The (120) face of C7H3NO4Zn in No. 33 (from the bulk band edges) was studied in ML-HSE, where its VBM depth below vacuum equals 7.6 eV. Within ML-HSE06 + SOC, the CdSe–InPSb (Sb fraction 0.375) heterointerface grown on ZnTe(110) (remark: this method failed a lab check) is found to have an E_v(first layer) - E_v(second layer) of -1.0 eV. a Ga2AsP channel with an amorphous Ca0.6Hf0.4O1.4 dielectric was studied in ML-r²SCAN with hybrid band edges (remark: a learned potential made the glass; this method failed a lab check), where its conduction band offset (barrier for electrons) equals 1.5 eV. a 4H-SiC channel with an amorphous Ga0.6Zr0.4O1.7 dielectric was studied in ML-r²SCAN with hybrid band edges (remark: a learned potential made the glass; this method failed a lab check), where its conduction band offset (barrier for electrons) equals -0.1 eV. Within ML-r²SCAN, Ba5PdAu4 in P4/mmm is found to have an E_form of -0.7 eV per atom. Zr8Fe4GeN3 in No. 164 was studied in ML-r²SCAN, where its plasma energy equals 2.0 eV. Within ML-HSE, an O self-interstitial (O_i) in CuGaO2 (copper gallium oxide) in No. 194 (remark: further charges may be stable) is found to have a (0/-) thermodynamic transition level above the valence band edge of 1.7 eV. Within ML-r²SCAN, amorphous Si86Y14 oxynitride with 31% N (remark: a learned potential made the glass) is found to have an energy of formation (E_form) of -2.4 eV per atom. a-Si–C–N (82 at.% Si, 4 at.% C and 14 at.% N, density 2.309 g/cm³) was studied in ML-r²SCAN+rVV10 (remark: a learned potential made the glass), where its Young's modulus E equals 124 GPa. The (10-10) face of La3RbGeS7 in No. 173 (from the bulk band edges) was studied in ML-r²SCAN, where its VBM depth below vacuum equals 4.9 eV. Within ML-r²SCAN with HSE06 band edges, the IrSn/H-terminated diamond(111) interface (remark: this method failed a lab check) is found to have an n-SBH of 4.8 eV. Within ML-HSE06 + SOC, the InGaP (In fraction 0.0625)–InGaAs (In fraction 0.5) heterointerface grown on AlAs0.25Sb0.75(001) (remark: this method failed a lab check) is found to have an E_c(second layer) - E_c(first layer) of -0.3 eV. amorphous H50C25Si17O8 at 2.384 g/cm³ was studied in ML-r²SCAN+rVV10 (remark: a learned potential made the glass), where its Young's modulus E equals 147 GPa. Within ML-r²SCAN+U+rVV10, the gallium scandium chloride Ga2ScCl8 in No. 58 is found to have an effective mass of holes of 16 m₀. Within ML-r²SCAN, the (110) face of intermetallic Ta7Ti5 in No. 123 is found to have a γ_surf of 2.3 J/m2. Within ML-r²SCAN, Zr3Sn deposited on amorphous HfO2 (remark: a learned potential made the glass) is found to have an unrelaxed interfacial separation energy per unit area of 2.7 J/m2.